a-Ge₀.₇B₀.₃O₁.₁₅/ML WS₂ was studied in ML-r²SCAN with hybrid band edges (remark: a learned potential made the glass; this method failed a lab check), where its conduction-band offset ΔEc (Ge₀.₇B₀.₃O₁.₁₅ minus WS₂) equals 1.60 eV.
a-Mg₀.₆V₀.₄O₁.₆/Si was studied in ML-r²SCAN with hybrid band edges (remark: a learned potential made the glass; this method failed a lab check), where its conduction-band offset ΔEc (Mg₀.₆V₀.₄O₁.₆ minus Si) equals 0.63 eV.
Within ML-r²SCAN with hybrid band edges, amorphous Pr0.7Ga0.3O1.5 on 4H-SiC (remark: a learned potential made the glass; this method failed a lab check; 4f levels left out) is found to have a conduction-band offset ΔEc (Pr₀.₇Ga₀.₃O₁.₅ minus 4H-SiC) of -0.02 eV.
Within ML-r²SCAN with hybrid band edges, a-AlO₀.₃₃N₀.₇₈/ML WSe₂ (remark: a learned potential made the glass; this method failed a lab check) is found to have a conduction-band offset ΔEc (Al₁O₀.₃₃N₀.₇₈ minus WSe₂) of 0.95 eV.
a-Si₀.₇Al₀.₃O₁.₅₉N₀.₁₈/Si was studied in ML-r²SCAN with hybrid band edges (remark: a learned potential made the glass; this method failed a lab check), where its conduction-band offset ΔEc (Si₀.₇Al₀.₃O₁.₅₉N₀.₁₈ minus Si) equals 2.44 eV.
a-La₀.₆Zn₀.₄O₁.₃/ML WS₂ was studied in ML-r²SCAN with hybrid band edges (remark: a learned potential made the glass; this method failed a lab check), where its conduction-band offset ΔEc (La₀.₆Zn₀.₄O₁.₃ minus WS₂) equals 2.65 eV.
a-Pr₀.₈Hf₀.₂O₀.₉₇N₀.₄₂/4H-SiC was studied in ML-r²SCAN with hybrid band edges (remark: a learned potential made the glass; this method failed a lab check; 4f levels left out), where its conduction-band offset ΔEc (Pr₀.₈Hf₀.₂O₀.₉₇N₀.₄₂ minus 4H-SiC) equals -0.24 eV.
Within ML-r²SCAN with hybrid band edges, a-LuPrO₃/GaN (remark: a learned potential made the glass; this method failed a lab check; 4f levels left out) is found to have a conduction-band offset ΔEc (LuPrO₃ minus GaN) of 1.44 eV.
Within ML-r²SCAN with hybrid band edges, a-Si₀.₉B₀.₁O₁.₉₅/Ga₂AsP (remark: a learned potential made the glass; this method failed a lab check) is found to have a conduction-band offset ΔEc (Si₀.₉B₀.₁O₁.₉₅ minus Ga₂AsP) of 3.56 eV.
Within ML-r²SCAN with hybrid band edges, a-In₀.₉Si₀.₁O₁.₅₅/ML WS₂ (remark: a learned potential made the glass; this method failed a lab check) is found to have a conduction-band offset ΔEc (In₀.₉Si₀.₁O₁.₅₅ minus WS₂) of -1.04 eV.
Within ML-r²SCAN with hybrid band edges, amorphous Si1O0.8N0.8 on Si (remark: a learned potential made the glass; this method failed a lab check) is found to have a conduction-band offset ΔEc (Si₁O₀.₈N₀.₈ minus Si) of 2.35 eV.
Within ML-r²SCAN with hybrid band edges, a-Ga₀.₇Ta₀.₃O₁.₈/Si (remark: a learned potential made the glass; this method failed a lab check) is found to have a conduction-band offset ΔEc (Ga₀.₇Ta₀.₃O₁.₈ minus Si) of 0.38 eV.